Calculated results with some random noise added

Q: What does approximate HSE give for a defect pair of tin at the hafnium position and tungsten at the hafnium position (SnHf–WHf) in monoclinic HfO₂ (space group P2₁/c, #14)?
A: The pairing energy (Sn_Hf× + W_Hf• -> (Sn_Hf-W_Hf)•, energy cost of separating the pair) is -0.07 eV.